Estimates for ideal, clean interfaces

## Mg3Sb2(10-11)/tetragonal GeO2(101) stack
ML-predicted r2SCAN+rVV10 results
W_sep: 1.3 J/m^2

## Im-3m Cr(110) on C2/c YNbO4(22-1)
ML-predicted r2SCAN+rVV10 results
remark: this method failed a lab check: work of separation
W_sep: 1.93 J/m^2

## Ti5Si3(10-11)/CaCN2(01-12) stack
ML-predicted r2SCAN+rVV10 results
remark: this method failed a lab check: work of separation
W_sep: 1.31 J/m^2

## BaNb2O6(001)/LaN(100) stack
ML-predicted r2SCAN+rVV10 results
W_sep: 1.84 J/m^2

## IrO2(100)/TaSi2(10-10) stack
ML-predicted r2SCAN+rVV10 results
W_sep: 4.11 J/m^2

## Ti3Se4(10-10)/Ti2Se(100) stack
ML-predicted r2SCAN+rVV10 results
W_sep: 1.73 J/m^2

## DyH2(110)/fcc Co(100) stack
ML-predicted r2SCAN+rVV10 results
W_sep: 2.32 J/m^2

## interface between Sc(0001) and K-terminated KMgF3(001)
ML-predicted r2SCAN+rVV10 results
remark: this method failed a lab check: a work of adhesion's change between two substrates
W_sep: 0.59 J/m^2

## Co2FeAl(111)/Nb6C5(110) stack
ML-predicted r2SCAN+rVV10 results
W_sep: 4.42 J/m^2

## Cmcm CrB(010) on P63/mmc Al5C3N(0001)
ML-predicted r2SCAN+rVV10 results
remark: this method failed a lab check: work of separation
W_sep: 3.08 J/m^2

## FePt(100)/Ru(10-10) stack
ML-predicted r2SCAN+rVV10 results
W_sep: 4.44 J/m^2

## Pm-3m MgAg(100) on P21/c MoO2(100)
ML-predicted r2SCAN+rVV10 results
W_sep: 2 J/m^2

## Fm-3m Al(111) on Pnma ZrGe(001)
ML-predicted r2SCAN+rVV10 results
W_sep: 1.87 J/m^2

## NiGe(101)/HfMo2(110) stack
ML-predicted r2SCAN+rVV10 results
W_sep: 4.12 J/m^2

## Fm-3m TaN(100) on Fm-3m GeTe(100)
ML-predicted r2SCAN+rVV10 results
remark: this method failed a lab check: work of separation
W_sep: 1.75 J/m^2

## HfTe2(0001)/Ac(111) stack
ML-predicted r2SCAN+rVV10 results
W_sep: 1.63 J/m^2

## Ti2GaN(0001)/PtSe2(0001) stack
ML-predicted r2SCAN+rVV10 results
W_sep: 2.74 J/m^2

## Pt3Te4(0001)/CuInO2(01-12) stack
ML-predicted r2SCAN+rVV10 results
remark: this method failed a lab check: work of separation
W_sep: 0.64 J/m^2

## BiInO3(100)/MgGeAs2(110) stack
ML-predicted r2SCAN+rVV10 results
W_sep: 1.39 J/m^2

## Fm-3m Ca(110) on P63/mcm Hf5Al3N(10-10)
ML-predicted r2SCAN+rVV10 results
W_sep: 1.82 J/m^2

## TiGe2(010)/IrO2(100) stack
ML-predicted r2SCAN+rVV10 results
W_sep: 3.81 J/m^2

## PaAs2(001)/SiC(100) (F-43m) stack
ML-predicted r2SCAN+rVV10 results
remark: this method failed a lab check: work of separation
W_sep: 2.95 J/m^2

## GaSe(0001) (P63/mmc)/FeSi(100) stack
ML-predicted r2SCAN+rVV10 results
W_sep: 0.82 J/m^2

## Ta2Si(101)/TiAl3(101) stack
ML-predicted r2SCAN+rVV10 results
W_sep: 3.81 J/m^2

## NbC(100)/Co2Si(001) stack
ML-predicted r2SCAN+rVV10 results
W_sep: 2.88 J/m^2

## Pm-3m TbZn(110) on Pnma LaLuO3(001)
ML-predicted r2SCAN+rVV10 results
remark: this method failed a lab check: work of separation
W_sep: 1.83 J/m^2

## Ti3AlC2(0001)/Cu3Au(111) stack
ML-predicted r2SCAN+rVV10 results
W_sep: 4.05 J/m^2

## Cmmm BiTi8O7(010) on I4/mmm In(110)
ML-predicted r2SCAN+rVV10 results
W_sep: 0.95 J/m^2

## Fe(100)/TeO3(11-20) stack
ML-predicted r2SCAN+rVV10 results
remark: this method failed a lab check: work of separation
W_sep: 3.84 J/m^2

## Hf5Ge3(0001)/Nb(100) stack
ML-predicted r2SCAN+rVV10 results
W_sep: 3.78 J/m^2

## BaF2(111)/GeSe(001) stack
ML-predicted r2SCAN+rVV10 results
W_sep: 0.19 J/m^2

## P-3m1 Ba5Ta4O15(0001) on R-3m Ba3As2O8(0001)
ML-predicted r2SCAN+rVV10 results
W_sep: 1.5 J/m^2